# Properties predicted by machine learning for possibly hypothetical materials

When Cu6AlIn (space group Pmm2) is calculated with ML-r²SCAN, the reflectance dip wavelength is 489 nm.